Machine-learning estimates, not calculations

Q: What does ML-predicted r2SCAN+rVV10 give for tetragonal ditantalum silicide (112) on hexagonal tantalum disulfide (0001)?
A: The work of interfacial separation is 2.6 J/m^2.

Task: estimate the ML-predicted r2SCAN+rVV10 result for Ce(001) on Ti-ended CaTiO3(010) (orthorhombic perovskite structure) (remark: this method failed a lab check: a work of adhesion's change between two substrates).
Answer: work of separation (WoS) 2.29 J/m^2

Q: What does ML-predicted r2SCAN+rVV10 give for fcc nickel(110) on monoclinic Ir₄Si₅(10-1)?
A: The work of interfacial separation is 3.82 J/m^2.

Q: What does ML-predicted r2SCAN+rVV10 give for C15 YNi₂(111) on B2 TiTc(110)?
A: The work of interfacial separation is 3.37 J/m^2.

Task: estimate the ML-predicted r2SCAN+rVV10 result for Sr-terminated strontium zirconate (101) with a ruthenium(0001) overlayer (remark: this method failed a lab check: a work of adhesion's change between two substrates).
Answer: work of separation (WoS) 1.03 J/m^2

Q: What does ML-predicted r2SCAN+rVV10 give for rock-salt terbium arsenide (100) on hexagonal hafnium(0001)?
A: The work of interfacial separation is 2.48 J/m^2.

Q: What does ML-predicted r2SCAN+rVV10 give for kesterite CZTS(001) on β-In₂S₃(001)?
A: The work of interfacial separation is 0.86 J/m^2.

Q: What does ML-predicted r2SCAN+rVV10 give for cubic iron(110) on hexagonal BaAgSb(0001) (remark: this method failed a lab check: work of separation)?
A: The work of interfacial separation is 0.77 J/m^2.